Estimates, from a fitted model

For each compound: ML-estimated room-temperature resistivity [μΩ cm]; ML-estimated formation energy [eV per atom]; ML-estimated hardness [GPa]; ML-estimated thermal conductivity k [W/(cm K)]
CeAgSb3 | 130 -0.60 2.52 0.0209
Ta2Cu | 34 0.02 6.1 0.249
Pm-3n Sr3Sn13Pd4 | 56 -0.54 3.06 0.142
BaNi4P2 | 68 -0.72 6.7 0.127
YNi3Ge0.1Sb0.9 | 100 -0.59 6.5 0.086
Na0.95Au0.05 | 9 0.00 0.157 0.83
Pt2Ge (#189) | 33 -0.40 3.50 0.242
AuHoTa | 57 -0.46 3.89 0.153
Ti2CuO4 (#227) | 350 -2.7 8.4 0.0275
DyCrP3 (#57) | 140 -0.9 7.2 0.0437
CGeHf2 | 35 -0.9 4.89 0.267
BaFeCoAs2 | 120 -0.65 4.51 0.0247
Ru0.9Co0.1B2 | 43 -0.30 16.6 0.328
CoP0.92As0.08 | 71 -0.54 8.1 0.154
LaNiSbO | 561 -1.9 4.22 0.0399
GaPtSn0.96Zn0.04 | 25 -0.54 4.63 0.315
CuSe0.0885Te1.6815 | 110 -0.10 2.37 0.066
Ca0.06La0.94 | 100 -0.02 0.51 0.081
MnIn3 | 57 -0.04 1.73 0.147
Sr3PbN | 470 -0.79 2.46 0.0174
ScPdO2 | 9 -2.5 7.8 0.89
Cr2RbSe2 | 170 -0.80 1.64 0.0236